Mg3In2Si4 (C2/m) by ML-DFT-r2SCAN => plasma frequency 4.06 eV
Mn5Sb4 (I4/m) by ML-DFT-r2SCAN => plasma frequency 2.93 eV